Machine-learning estimates, not calculations

low quartz (SiO2), S at a site normally held by O with substitutional P on the Si site as its nearest neighbour by estimated HSE06 → binding energy at E_F = the valence band's top -1.33 eV
zinc-blende GaSb, 1NN complex of interstitial C with O substituting for Sb by estimated HSE06 → Fermi-level-dependent binding energy at the valence band's top 1.46 eV
wurtzite AlN, nearest-neighbor pair of a Zn atom occupying an Al site and a Sr atom occupying an Al site by ML-HSE06 → complex binding energy with E_F at mid-gap -0.46 eV
Hf0.5Zr0.5O2 in hafnia's polar orthorhombic form, with Hf and Zr in alternate (001) planes, nearest-neighbor pair of Y at a Hf site and substitutional Na on the Zr sublattice by ML-HSE06 → binding energy (positive if they attract) (Na_Zr(-1) + Y_Hf(-1) → Na_Zr–Y_Hf(-2)) 0.09 eV
bulk 2H-MoS2, Ba on Mo's site next to a vacancy of Mo by ML-HSE06 → pair binding energy at total charge -3 1.47 eV
bixbyite In2O3 (Ia-3), interstitial Fe next to interstitial Mn by surrogate HSE06 → binding energy (positive if they attract) (Fe_i(+1) + Mn_i(+1) → Fe_i–Mn_i(+2)) 0.08 eV
rutile GeO2 (P42/mnm), nearest-neighbour configuration of one P atom in place of a host Ge atom and Cu occupying one Ge site by estimated HSE06 → E_B (neutral) 3.89 eV
silicon, interstitial F next to one Ni atom in an interstitial position by surrogate HSE06 → binding energy (positive if they attract) (F_i(-1) + Ni_i(0) → F_i–Ni_i(-1)) 0.36 eV
zinc-blende GaAs, In on Ga's site next to W on Ga's site by surrogate HSE06 → binding energy of the 0 complex 0.05 eV
rutile SnO2 (P42/mnm), Cd substituting for Sn paired with an interstitial Na atom at nearest-neighbour distance by ML-predicted HSE06 → binding energy of the +1 complex 0.41 eV
monoclinic HfO2, selenium substituting for oxygen next to an extra, interstitial lithium atom by surrogate HSE06 → binding energy with pair and constituents neutral 0.29 eV
α-GaN, F in place of one N atom paired with a Ni_i interstitial by ML-predicted HSE06 → reaction energy gain for F_N(+2) + Ni_i(+1) → F_N–Ni_i(+3) -1.18 eV
zinc-blende AlAs, complex of Nb replacing an Al atom and O in place of one As atom by surrogate HSE06 → binding energy (positive if they attract) (Fermi level at the conduction band's bottom) 1.05 eV
rock-salt MgO, Ga replacing a Mg atom paired with interstitial Cr by ML-HSE06 → binding energy (positive if they attract) (Ga_Mg(0) + Cr_i(0) → Ga_Mg–Cr_i(0)) 1.22 eV
alpha-SnO, N on O's site next to interstitial N by ML-estimated HSE06 → binding energy (attraction positive) for N_O(-1) + N_i(+1) → N_O–N_i(0) 1.05 eV
crystalline InGaZnO4, with Ga and Zn ordered in rows, As substituting for O paired with a single Si atom replacing O at nearest-neighbour distance by ML-predicted HSE06 → binding energy, neutral complex from neutral partners 1.67 eV